Calculated results with some random noise added

crystal	space group	case	functional	remark	(+/0) thermodynamic transition level above the valence band edge [eV]
HfO2	Pca21	vacancy of Hf next to a vacancy of O	approximate DFT-HSE06	the host may rearrange around v_Hf–v_O(+1); the host may rearrange around v_Hf–v_O(0)	1.09